Estimates, from a fitted model

Each compound, then its ML-estimated volume per atom [Å³]
orthorhombic KHSeMoO7 [Pbca]: 14.52
ZnGa2Cl2O3: 16.73
monoclinic CeSeN4Cl [Pc]: 18.65
tetragonal Ga0.2Bi0.8PO4 [I41/amd]: 13.14
KScV2O7: 15.30
K5Cr2Br8O11: 22.7
MoAs (molybdenum monoarsenide): 16.11
PrAl2BrO4: 14.42